Rough figures, taken from calculations and perturbed at random.

With exchange and correlation described by approximate r²SCAN+rVV10 with HSE06 band edges, the ΔE$_v$ (bottom layer relative to the top layer) for gallium selenide/gallium telluride bilayer (remark: this method failed a lab check: barrier for holes) is about 0.8 eV.
In this work, the ΔE$_v$ (bottom layer relative to the top layer) for CF on GaSe (remark: this method failed a lab check: barrier for holes) at the approximate r²SCAN+rVV10 with HSE06 band edges level is about 2.60 eV.
For a system consisting of BiOCl on MoSeTe (remark: this method failed a lab check: barrier for holes), the approximate r²SCAN+rVV10 with HSE06 band edges ΔE$_v$ (bottom layer relative to the top layer) is 3.24 eV.
In the approximate r²SCAN+rVV10 with HSE06 band edges description of copper tungsten sulfide/indium monoselenide bilayer (remark: this method failed a lab check: barrier for holes), the ΔE$_v$ (bottom layer relative to the top layer) is about -0.17 eV.
With the approximate r²SCAN+rVV10 with HSE06 band edges functional, the ΔE$_v$ (bottom layer relative to the top layer) for Mo$_x$W$_{1-x}$Te$_2$ (x = 0.5)/PtSeS bilayer (remark: this method failed a lab check: barrier for holes) works out to about -1.1 eV.
